Approximate values from a learned model (not first-principles results):

We ran ML-DFT-HSE06 on the (311) surface of CaBi2O4 (Fd-3m) (from the bulk band edges) and found that its E_vac − E_VBM is 5.11 eV.
We ran ML-DFT-HSE06 on the (10-1) surface of Sn(NO3)4 (P21/c) (from the bulk band edges) and found that its E_vac − E_VBM is 9.87 eV.
We ran ML-DFT-HSE06 on the tetragonal Mg2BNbO6 (100) surface (I4/m) (from the bulk band edges) and found that its E_vac − E_VBM is 8.43 eV.
We ran ML-r2SCAN+rVV10 on the monoclinic SiP4H8 (121) surface (P21/c) (from the bulk band edges) and found that its E_vac − E_VBM is 5.90 eV.
We ran ML-DFT-HSE06 on the monoclinic KTlNi2F10 (001) surface (Pm) (from the bulk band edges) and found that its E_vac − E_VBM is 10.16 eV.
We ran ML-r2SCAN+rVV10 on the rhombohedral BaHfS3 (11-26) surface (R-3c) (from the bulk band edges) and found that its E_vac − E_VBM is 6.07 eV.
When the monoclinic Cs2Cd2Te3 (10-1) surface (C2/c) (from the bulk band edges) is calculated with ML-r2SCAN+rVV10, the E_vac − E_VBM is 4.13 eV.
We ran ML-DFT-r2SCAN on the orthorhombic OsAs2 (101) surface (Pnnm) (from the bulk band edges) and found that its E_vac − E_VBM is 5.01 eV.
We ran ML-DFT-r2SCAN on the (2-1-12) surface of Pa2AlV2GaO12 (P312) (from the bulk band edges) and found that its E_vac − E_VBM is 5.63 eV.
We ran ML-DFT-HSE06 on the triclinic C9H16ClNO5 (1-10) surface (P-1) (from the bulk band edges) and found that its E_vac − E_VBM is 6.62 eV.
We ran ML-DFT-r2SCAN on the monoclinic SrCdP2O7 (111) surface (P21/c) (from the bulk band edges) and found that its E_vac − E_VBM is 7.34 eV.
We ran ML-DFT-r2SCAN on the triclinic Ca3HfO5 (001) surface (P-1) (from the bulk band edges) and found that its E_vac − E_VBM is 4.82 eV.